Estimates, from a fitted model

Columns: ML-estimated hardness [gigapascals]; ML-estimated room-temperature thermal conductivity [W/mK]
Sb1.2Bi0.8Se3 0.86 0.62
SiC4N4 6.2 21.3
Nb3Rh0.26Au0.74 6.5 8.4
Y2Te4O11 (C2/c) 4.16 1.67
ScBPd3 6.2 24.4
LiY0.7Er0.3Si (P-62m) 4.93 2.29
C0.97N0.03 48.0 187
Ir4.85B2Mn2.15Rh0.15 6.8 11.2
Ta0.02Ti0.98C 30.2 43.2
NbNiSm 4.08 8.1
InTlY 1.53 16.5
SbZn2 1.81 19.8
Ga20BaSb5 2.79 9.0
K0.93Rb0.07FeS2O8 4.36 3.33
Y0.7Al0.3H1.9 (Fm-3m) 5.0 29.9
ZrErHf 1.54 14.3
ordered TiSi0.5Sn0.5 7.1 16.2
Ta0.06V0.94Ge 7.9 5.2
Mn2.66Rh5B1.9Si0.1 6.2 13.7
Tl2GeAs2S6 0.53 0.67
VCl5 0.98 1.28
CuGe (Pnma) 3.89 51
Cr7B3 15.1 30.6
Cr1.8V1.2Te4 2.77 1.67
AlIn3Te4 1.17 0.78
Al6O 4.64 13.1
AlZn2AgSe4 2.16 1.45
CoAlPr2O6 13.9 4.04
Pd0.87Cu0.13 1.14 76
NdFe3Si 6.8 7.2
AlCl2.85Br0.15 1.25 1.38
Gd2Au0.61Al2.44Ge3 4.29 11.9